Estimates, from a fitted model

For each compound: ML-estimated linear thermal expansion coefficient [10⁻⁶/K]; ML-estimated volume per atom [Å³]; ML-estimated bulk modulus [GPa]; ML-estimated melting point [K]
Li₃Ta₂NbFe₂O₁₂ = 10.2 10.6 150 1600
Mo3Se9N = 14.6 23 29 910
Mg₂VO₃(PO₄) = 7.3 11.5 90 1400
SiPd0.05Ru0.95 = 8.9 13.0 210 1900
Rb₃GeI₅ = 37.9 45 10 760
Hf(SO₄)₂ = 9.5 11.5 90 1100
Fe₀.₅₅Mn₀.₄₅ (Fm3̄m, No. 225) = 12.8 12.2 120 1500
ScAlO₂.₉₅Se₀.₀₅ = 8.6 9.6 220 2100
V₁₇O₃₁ = 11.1 10.0 210 1800
Sc₂SnHgSe₅ = 12.3 25 49 1300
Mg3Sc2I6Br6 = 23.4 33 16 850
Hf₀.₉₈S₀.₀₂Si₂ = 10.0 16.1 140 2000
Ho₃Fe₅O₁₂ = 8.1 11.8 160 1900
Cu2GeP6O19 = 10.6 12.2 45 1100
Ti₄.₁Nb₀.₉Si₃ (I4/mcm, No. 140) = 9.6 15.4 150 2500
Ni₃P₂S₈ (Cmce, No. 64) = 14.1 19.3 30 1100
Ag₃C₂Cl₉ = 29.9 23 15 430
CsGaO₂ = 14.5 18.3 69 1600
KSi₂O₄ = 12.6 13.2 73 1400
Fe1.3Rh0.7 (Pm-3m) = 9.4 13.1 170 1700
Sb₃N₅ = 11.9 14.9 59 950
Ti₃Si₀.₁₈Ge₀.₈₂C₂ = 8.8 12.2 180 2500
Pt₀.₁₄Rh₀.₈₆ = 8.6 14.0 270 2100
Cd0.49Mg0.51 = 27.1 21 43 770